These calculated values have been blurred a little, so none is exact

approximate HSE06 gives an empty O lattice site and a single Al atom replacing Zr on neighbouring sites in HfZrO4 (Pc) (an ordered alloy) a fixed-charge binding energy (q = 0) of 1.12 eV.

approximate r2SCAN gives W migration by the interstitial mechanism in HfO2 (Pca21) (polar orthorhombic, charge +2) a diffusion barrier (along [1 0 0]) of 2.71 eV.

approximate HSE06 gives La on Al's site next to La on Al's site in α-Al2O3 a complex binding energy for total charge -1 of 0.01 eV.

approximate HSE06 gives a complex of C at a site normally held by Si and an interstitial Cu atom at nearest-neighbour separation in α-quartz SiO2 (P3221) (remark: C_Si–Cu_i(-2) can rearrange into a lower defect; the host may rearrange around C_Si–Cu_i(-2); some electrons of C_Si–Cu_i(-2) may be the host's own; C_Si–Cu_i can rearrange into a lower defect; the host may rearrange around Cu_i(-1)) a binding energy associated with C_Si(0) + Cu_i(-1) + e⁻ → C_Si–Cu_i(-2) of 2 eV.

approximate HSE06 predicts that the O vacancy directly beside a vacancy on the Zr sublattice in monoclinic ZrO2 (remark: the host may rearrange around v_O–v_Zr(0); the host may rearrange around v_Zr(-2); v_Zr can rearrange into a lower defect) has a complex binding energy, v_O(+2) + v_Zr(-2) → v_O–v_Zr(0) of 2.16 eV.

approximate r2SCAN predicts that Hf on interstitial sites, q = +2 in BeO (wurtzite) has a rate-limiting migration barrier (within the (0 0 1) plane) of 2.19 eV.

approximate HSE06 predicts that the Zn_Ga-Zn_Ga pair in β-Ga2O3 has a fixed-charge binding energy (q = -1) of 0.34 eV.

approximate HSE06 gives the nearest-neighbour pair of Sc occupying one Si site and a single Ti atom replacing Si in 4H-SiC a pair binding energy (Sc_Si(-1) + Ti_Si(0) → Sc_Si–Ti_Si(-1)) of 0.46 eV.

approximate HSE06 predicts that a single Ca atom replacing Al paired with a single Zr atom replacing Al at nearest-neighbour distance in wurtzite AlN has a fixed-charge binding energy for Ca_Al(+1) + Zr_Al(+1) → Ca_Al–Zr_Al(+2) of 0.05 eV.

approximate HSE06 gives interstitially diffusing Au in charge state +1 in Si (Fd-3m) (diamond-cubic) a migration energy (in all three dimensions) of 0.43 eV.

approximate HSE06 gives the C-on-Ga substitution adjacent to a vacancy left by a missing Ga atom in hexagonal GaN a binding energy (attraction positive) for C_Ga(+1) + v_Ga(+1) → C_Ga–v_Ga(+2) of 0.96 eV.